O6 Sb2 W1 [P-1], O_Sb defect
functional: an ML model of the study of a defect (r2SCAN, against HSE06's band edges)
remark: further charges may be stable
ΔH_f of the defect at E_F = E_VBM + E_g/2 in its most favorable growth limit: 3.55 eV